Approximate values: calculated results with some random noise added.

We consider crystalline Ti₃ZrN₄/a-ZrO₂, interfacial oxygen 7 nm⁻² (remark: a learned potential made the glass; doubtful), for which the approximate r²SCAN with HSE06 band edges φBp is 3.2 eV.
What does approximate r²SCAN with HSE06 band edges give for the φBp of the GaAs(001)/Pt interface (remark: this method failed a lab check: a barrier's change between two contacts on one III–V crystal; this method failed a lab check: a barrier's change between two nitrides or other such compounds on Si or Ge)? 0.35 eV.
When the Cd₂SeTe(001)/PtPb₄ interface (remark: this method failed its lab check) is treated with approximate r²SCAN with HSE06 band edges, the φBp is 0.9 eV.
At the approximate r²SCAN with HSE06 band edges level, the φBp for crystalline Nb₃TaN₄/a-ZrO₂, interfacial oxygen 4.5 nm⁻² (remark: a learned potential made the glass; doubtful) is about 3.43 eV.
When LaOS(201) with a Hf(101̄1) overlayer (remark: this method failed a lab check: a barrier's change between two metals on one substrate) is treated with approximate r²SCAN+rVV10 with HSE06 band edges, the φBp is about 1.80 eV.
Property: φBp; system: P63/mmc Be(0001) on Cc Ga2Se3(010) (remark: this method failed a lab check: a barrier's change between two metals on one substrate); approximate r²SCAN+rVV10 with HSE06 band edges value: about 2.0 eV.
The φBp that approximate r²SCAN with HSE06 band edges assigns to the Ge(111)/YPt₂ interface (remark: this method failed its lab check) is 0.04 eV.
In approximate r²SCAN+rVV10 with HSE06 band edges, the φBp associated with ilmenite-type CaSnO₃(101̄4) with a Ta(110) overlayer (remark: this method failed a lab check: a barrier's change between two metals on one substrate) is about 3.43 eV.
The φBp that approximate r²SCAN+rVV10 with HSE06 band edges assigns to BaBr₂(100) with a Ta₅Si₃(211) overlayer (remark: this method failed a lab check: a barrier's change between two metals on one substrate) is 3.52 eV.
Evaluating the φBp for the SiGe(001)/ScB₂ interface (remark: this method failed its lab check) with approximate r²SCAN with HSE06 band edges gives 0.54 eV.
The predicted φBp for Zr₃GeO₈(001) with a Th(100) overlayer (remark: this method failed a lab check: a barrier's change between two metals on one substrate), using approximate r²SCAN+rVV10 with HSE06 band edges, is 4.00 eV.
System: the a-HfO₂/Si interface (remark: a learned potential made the glass; this method failed its lab check); functional: approximate r²SCAN with hybrid band edges; valence band offset (barrier for holes): about 3.1 eV.
Here the valence band offset (barrier for holes) for the a-Nb₀.₉Ga₀.₁O₂.₄/InGaAs₂ interface (remark: a learned potential made the glass; this method failed its lab check) is given by approximate r²SCAN with hybrid band edges as 3.20 eV.
